Surrogate-model predictions

ML-r²SCAN+rVV10 gives Nb(110) on a TaRu(101) substrate a work of separation of 4.63 J/m^2. ML-r²SCAN+rVV10 predicts that Cu₂ZnSnSe₄(100) on a NiO(100) substrate has a work of separation of 0.63 J/m^2. ML-r²SCAN+rVV10 predicts that Pm-3m TbZn(100) on Fm-3m LuS(100) has a work of separation of 1.78 J/m^2. ML-r²SCAN+rVV10 gives P63mc GaN(0001)A on P-3m1 MgBr2(0001) a work of separation of 0.39 J/m^2. ML-r²SCAN+rVV10 gives HfMo₂(111) on a MnPt(110) substrate a work of separation of 4.35 J/m^2. ML-r²SCAN+rVV10 gives I41md TaP(001) on Pm-3m Ti3AlC(110) a work of separation of 4.91 J/m^2. ML-r²SCAN+rVV10 gives Nb(111) on a LaNbO₄(221̄) substrate (remark: this method failed a lab check: work of separation) a work of separation of 2.03 J/m^2. ML-r²SCAN+rVV10 predicts that TiO(001) on a hexagonal La(0001) substrate has a work of separation of 2.24 J/m^2. ML-r²SCAN+rVV10 predicts that SrAg₅(112̄1) on an YTaO₄(001) substrate (remark: this method failed a lab check: work of separation) has a work of separation of 0.94 J/m^2. ML-r²SCAN+rVV10 gives In(001) on a CaF₂(111) substrate (remark: this method failed a lab check: work of separation) a work of separation of 0.28 J/m^2. ML-r²SCAN+rVV10 predicts that Te₂SO₇(010) on a KSnAs(101̄0) substrate has a work of separation of 0.42 J/m^2. ML-r²SCAN+rVV10 predicts that Ta₂C(0001) on a Cu₂CdSiTe₄(103) substrate (remark: this method failed a lab check: work of separation) has a work of separation of 2.63 J/m^2. ML-r²SCAN+rVV10 gives Fm-3m Pt(111) on Pm-3m MgAu(110) a work of separation of 3.1 J/m^2. ML-r²SCAN+rVV10 predicts that Pm-3m LaSn3(100) on P4/nmm PrOCl(001) (remark: this method failed a lab check: work of separation) has a work of separation of 0.41 J/m^2. ML-r²SCAN+rVV10 predicts that ZrW₂(110) on a Pd₃S(001) substrate has a work of separation of 4.97 J/m^2. ML-r²SCAN+rVV10 predicts that Fd-3m Bi2Ru2O7(110) on Cmcm NaAlF4(010) (remark: this method failed a lab check: work of separation) has a work of separation of 0.92 J/m^2. ML-r²SCAN+rVV10 predicts that ThRh₃(100) on a Ta(100) substrate has a work of separation of 6.16 J/m^2. ML-r²SCAN+rVV10 predicts that Mo₃Ga(111) on a MgTe₂O₅(010) substrate (remark: this method failed a lab check: work of separation) has a work of separation of 2.15 J/m^2. ML-r²SCAN+rVV10 predicts that SrMg(110) on a KSmS₂(101̄4) substrate (remark: this method failed a lab check: work of separation) has a work of separation of 0.84 J/m^2. ML-r²SCAN+rVV10 gives BeO(101̄0) on a CaBr₂(100) substrate a work of separation of 0.58 J/m^2. ML-r²SCAN+rVV10 predicts that ThN(100) on a δ-NbN(100) substrate has a work of separation of 2.02 J/m^2. ML-r²SCAN+rVV10 gives Mo₂B(101) on a NaScO₂(101̄4) substrate (remark: this method failed a lab check: work of separation) a work of separation of 1.11 J/m^2. ML-r²SCAN+rVV10 gives SrGeTeO₆(112̄0) on a SrCuAs(101̄2) substrate a work of separation of 1.93 J/m^2. ML-r²SCAN+rVV10 predicts that SrNbO₃(101) on an YPd₃(100) substrate has a work of separation of 2.66 J/m^2.